Machine-learning estimates for known or invented materials (not first-principles results)

ML-r2SCAN+rVV10 gives 64.2SiO₂–21.2P₂O₅–14.5TiO₂ glass (mol%) (remark: a learned potential made the glass) a formation energy of -2.7 eV/atom.

ML-r2SCAN+rVV10 gives 80.2HfO₂–12.8ZrO₂–5.3Sc₂O₃–1.6La₂O₃ glass (mol%) (remark: a learned potential made the glass) a formation energy of -3.7 eV/atom.

ML-r2SCAN+rVV10 gives 51BaO–41ZrO₂–8TiO₂ glass (mol%) (remark: a learned potential made the glass) a formation energy of -3.4 eV/atom.

ML-r2SCAN+rVV10 predicts that 30.7Al₂O₃–37.9SiO₂–31.4SrO glass (mol%) (remark: a learned potential made the glass) has a formation energy of -3.2 eV/atom.

ML-r2SCAN+rVV10 gives 54.3TiO₂–30.1SiO₂–13.3Ta₂O₅–2.3Nb₂O₅ glass (mol%) (remark: a learned potential made the glass) a formation energy of -3.1 eV/atom.

ML-r2SCAN+rVV10 gives amorphous N51Si41P8 at 2.854 g/cm³ (remark: a learned potential made the glass) a formation energy of -0.9 eV/atom.

ML-DFT (r2SCAN) gives amorphous Co84Zr10Fe6 (remark: a learned potential made the glass) a formation energy of 0.0 eV/atom.

ML-r2SCAN+rVV10 gives 36.1Al₂O₃–63.9HfO₂ glass (mol%) (remark: a learned potential made the glass) a formation energy of -3.5 eV/atom.

ML-r2SCAN+rVV10 gives Si₀.₇₇B₀.₂₃O₁.₁₆₉N₀.₄₇₇ glass (remark: a learned potential made the glass) a formation energy of -2.2 eV/atom.

ML-r2SCAN+rVV10 gives 45.7Nb₂O₅–27.6SiO₂–14.7La₂O₃–12.1Y₂O₃ glass (mol%) (remark: a learned potential made the glass) a formation energy of -3.2 eV/atom.

ML-r2SCAN+rVV10 predicts that Si₁₄Te₃₅Ge₅₁ glass (remark: a learned potential made the glass) has a formation energy of 0.1 eV/atom.

ML-r2SCAN+rVV10 predicts that Si₀.₅₃Zn₀.₄₄Al₀.₀₃O₀.₉₂₃N₀.₄₁₅ glass (remark: a learned potential made the glass) has a formation energy of -1.9 eV/atom.

ML-r2SCAN+rVV10 predicts that amorphous Hf58W30Zr12 oxide (remark: a learned potential made the glass) has a formation energy of -3.2 eV/atom.

ML-r2SCAN+rVV10 gives 67SiO₂–19ZrO₂–14HfO₂ glass (mol%) (remark: a learned potential made the glass) a formation energy of -3.2 eV/atom.

ML-r2SCAN+rVV10 predicts that 71.3TeO₂–22.3WO₃–6.4Ga₂O₃ glass (mol%) (remark: a learned potential made the glass) has a formation energy of -1.5 eV/atom.

ML-DFT (r2SCAN) gives amorphous Ni93Ta7 (remark: a learned potential made the glass) a formation energy of 0.0 eV/atom.

ML-r2SCAN+rVV10 predicts that Ga₃₁In₉Te₄₀Se₂₀ glass (remark: a learned potential made the glass) has a formation energy of -0.4 eV/atom.

ML-r2SCAN+rVV10 predicts that Sb₅Te₅₄S₄₁ glass (remark: a learned potential made the glass) has a formation energy of 0.1 eV/atom.

ML-r2SCAN+rVV10 predicts that amorphous H55B22N17C6 at 2.335 g/cm³ (remark: a learned potential made the glass) has a formation energy of -0.2 eV/atom.

ML-r2SCAN+rVV10 gives amorphous Ta63Al22Ge15 oxide (remark: a learned potential made the glass) a formation energy of -2.9 eV/atom.

ML-r2SCAN+rVV10 predicts that amorphous Si16Hf14As5S65 (remark: a learned potential made the glass) has a formation energy of -0.9 eV/atom.

ML-r2SCAN+rVV10 gives amorphous Zn54Al27Mn19 oxide (remark: a learned potential made the glass) a formation energy of -2.2 eV/atom.

ML-r2SCAN+rVV10 predicts that Ca₇₅Ta₁₆O₉ glass (mass density 2.475 g cm⁻³) (remark: a learned potential made the glass) has a formation energy of -0.1 eV/atom.

ML-r2SCAN+rVV10 gives 35.1Ga₂O₃–64.9SrO glass (mol%) (remark: a learned potential made the glass) a formation energy of -2.6 eV/atom.